Surrogate-model predictions

zinc-blende GaSb, lanthanum hopping between interstitial positions, charge state +3 | estimated DFT-r2SCAN | migration barrier 1.35 eV
3C-SiC, vacancy-assisted diffusion of substitutional indium on carbon sites, charge state -1 | surrogate DFT-r2SCAN | migration barrier 5.27 eV
tetragonal ZrO₂, gold hopping between interstitial positions, charge state -1 | ML-estimated DFT-r2SCAN | migration barrier 1.32 eV
diamond-cubic Si, nitrogen hopping between interstitial positions, charge state 0 | ML-estimated DFT-HSE06 | migration barrier 1.14 eV